Surrogate-model predictions

* zinc-blende GaSb, vacancy-assisted Zr on Ga sites (with V_Ga) in the +1 charge state: surrogate r2SCAN migration energy 1.87 eV
* wurtzite AlN [P63mc], complex of B occupying one Al site and Ta occupying one Al site at nearest-neighbour separation: estimated HSE06 (remark: shallow levels aren't counted) transition level below conduction band (+2/+1) 2.08 eV
* bixbyite Y2O3, F occupying one O site and Cl on the O sublattice on neighbouring sites: ML-HSE06 defect-pair binding energy for Cl_O(-1) + F_O(-1) → Cl_O–F_O(-2) 0.22 eV
* monoclinic HfO2, complex of an iron atom occupying a hafnium site and tungsten substituting for hafnium: ML-HSE06 energy released by the reaction Fe_Hf(+1) + W_Hf(+2) → Fe_Hf–W_Hf(+3) -0.4 eV
* α-quartz SiO2 [P3221], first-neighbour pair formed by a single Se atom replacing O and the K_i defect: ML-predicted HSE06 (remark: shallow levels aren't counted) transition level above valence band (+2/+1) 0.65 eV
* Hf0.5Zr0.5O2 in hafnia's polar orthorhombic form, with Hf and Zr in alternate (001) planes, Al substituting for Zr adjacent to the Ag-on-Zr substitution: estimated HSE06 stabilization energy of the pair in Ag_Zr(-1) + Al_Zr(0) → Ag_Zr–Al_Zr(-1) 1.19 eV
* cubic Sc2O3 [Ia-3], P replacing a Sc atom paired with substitutional Zr on the Sc sublattice: surrogate HSE06 complex binding energy, P_Sc(-2) + Zr_Sc(-1) → P_Sc–Zr_Sc(-3) 1.21 eV
* wurtzite GaN [P63mc], complex of a Sc_Ga substitution and a Ni interstitial: ML-HSE06 binding energy (positive if they attract) (Sc_Ga(0) + Ni_i(0) → Sc_Ga–Ni_i(0)) 0.27 eV